Rough figures, taken from calculations and perturbed at random

approximate HSE06 predicts that the C_O-Y_Al pair in alpha-Al2O3 (R-3c) (remark: C_O–Y_Al(-2) has rearranged away from the named sites) has a E(-1/-2) − E_VBM of 5.14 eV.
approximate HSE06 gives a vacancy of O next to a vacancy of O in quartz-type GeO2 (remark: v_O–v_O(+2) may not be converged) a transition level for +2/0 relative to the VBM of 3 eV.
approximate HSE06 predicts that one Ge atom in place of a host Zr atom adjacent to substitutional F on the O site in monoclinic ZrO2 has an energy of the +1/-1 transition above the valence band top of 3.7 eV.
approximate HSE06 gives one Zr atom in place of a host Si atom and a single C atom replacing Si side by side in alpha-quartz SiO2 (P3221) (remark: C_Si–Zr_Si(-2) has rearranged away from the named sites; the host may rearrange around C_Si–Zr_Si(-2)) a ε(-1/-2) − E_V of 6.91 eV.
approximate HSE06 predicts that Ta substituting for Hf and C substituting for O on neighbouring sites in polar orthorhombic HfO2 (remark: some electrons of C_O–Ta_Hf(-5) may be the host's own; C_O–Ta_Hf(-5) may not be converged) has a transition level above valence band (-3/-5) of 5.79 eV.
approximate HSE06 predicts that carbon at an oxygen site next to yttrium on the hafnium site in Hf0.5Zr0.5O2 in hafnia's polar orthorhombic form, with Hf and Zr in alternate (001) planes has a transition level for -1/-2 relative to the VBM of 3.56 eV.
approximate HSE06 gives a single La atom replacing Ca as a nearest neighbour of the Ca monovacancy in fluorite CaF2 (remark: at or just beyond a band edge in HSE06) a transition level above valence band (-1/-2) of 9.58 eV.
approximate HSE06 predicts that a complex of a single O vacancy and F substituting for O at nearest-neighbour separation in bixbyite In2O3 has a +3/+2 level relative to the VBM of 2.88 eV.
approximate HSE06 gives Mn on the Ga site paired with a vacancy on the N site in wurtzite GaN (P63mc) a ε(0/-1) referenced to the valence band edge of 3.32 eV.
approximate HSE06 hybrid DFT gives the complex formed by a carbon interstitial and silicon-site vanadium in 4H-silicon carbide (P6_3mc, No. 186) an ε(0/-) − E_v of 1.8 eV.
approximate HSE06 predicts that the Zn_Si substitutional defect and Al on the Si sublattice on neighbouring sites in diamond cubic Si has a 0/-1 charge-state transition energy above the VBM of 0.07 eV.
approximate HSE06 predicts that O on S's site next to Ti on Mo's site in molybdenite (MoS2) (P63/mmc) has a thermodynamic charge transition level (0/-1) from the valence band of 0.5 eV.